Predictions of a model fitted to DFT for materials that may not exist.

Task: estimate the ML-r²SCAN+rVV10 with HSE06 band edges result for Fm-3m Fe3Si(100) on P-3m1 SrZn2P2(10-11) (remark: this method failed a lab check).
Answer: Schottky barrier height for electrons 0.48 eV

Q: What does ML-r²SCAN+rVV10 with HSE06 band edges give for Cu₃Ge(001) [Pmmn] on CsAuCl₃(001) [I4/mmm] (remark: this method failed a lab check)?
A: The Schottky barrier height for electrons is 0.13 eV.

Task: estimate the ML-r²SCAN+rVV10 with HSE06 band edges result for Sr(0001) [P6₃/mmc] on SnTa₂O₆(100) [C2/c] (remark: this method failed a lab check).
Answer: Schottky barrier height for electrons 0.44 eV

Q: What does ML-r²SCAN+rVV10 with HSE06 band edges give for Pd(111) [Fm3̄m] on La₂Si₂O₇(001) [P2₁/c] (remark: this method failed a lab check)?
A: The Schottky barrier height for electrons is 3.80 eV.

Q: What does ML-r²SCAN+rVV10 with HSE06 band edges give for Ta(110) [Im3̄m] on GeTe(111) [Fm3̄m] (remark: this method failed a lab check)?
A: The Schottky barrier height for electrons is 0.15 eV.

Q: What does ML-r²SCAN+rVV10 with HSE06 band edges give for CuAl₂(110) [I4/mcm] on LaCuOS(001) [P4/nmm] (remark: this method failed a lab check)?
A: The Schottky barrier height for electrons is 1.81 eV.

Q: What does ML-r²SCAN+rVV10 with HSE06 band edges give for Sn(100) [I4₁/amd] on Bi₂Te₂S(0001) [R3̄m] (remark: this method failed a lab check)?
A: The Schottky barrier height for electrons is -0.75 eV.

Q: What does ML-r²SCAN+rVV10 with HSE06 band edges give for P42/mnm MoO2(101) on F-43m AlSb(110) (remark: this method failed a lab check)?
A: The Schottky barrier height for electrons is 1.11 eV.

Q: What does ML-r²SCAN+rVV10 with HSE06 band edges give for LaNi₂(100) [Fd3̄m] on MnS(100) [Fm3̄m] (remark: this method failed a lab check)?
A: The Schottky barrier height for electrons is 1.21 eV.

Task: estimate the ML-r²SCAN+rVV10 with HSE06 band edges result for Li(110) [Im3̄m] on B(100) [Fd3̄m] (remark: this method failed a lab check).
Answer: Schottky barrier height for electrons 1.46 eV

Task: estimate the ML-r²SCAN+rVV10 with HSE06 band edges result for TaAs(001) [I4₁md] on CdS(110) [F4̄3m] (remark: this method failed a lab check).
Answer: Schottky barrier height for electrons 0.07 eV

Task: estimate the ML-r²SCAN+rVV10 with HSE06 band edges result for Pnma PtSi(100) on Pnma NdGaO3(001) (remark: this method failed a lab check; 4f levels left out).
Answer: Schottky barrier height for electrons 2.06 eV